# ML estimates for possibly hypothetical materials (not simulated directly)

[ML-DFT (r2SCAN)] monoclinic NaGdCoWO₆(101) in P2₁: ionization potential (IP) = 4.38 eV
[ML-r2SCAN+rVV10 with HSE06 band edges] cubic HfB₁₂ (110) on a tetragonal BiOF (001) substrate (remark: this method failed a lab check): electron Schottky barrier = 0.38 eV
[ML-DFT (r2SCAN)] orthorhombic SrMgZn₂In(110) in Imm2: surface energy = 0.81 J/m²
[ML-r2SCAN+U] K2MnVBr6 in Fm-3m: electron band mass = 1.42 m₀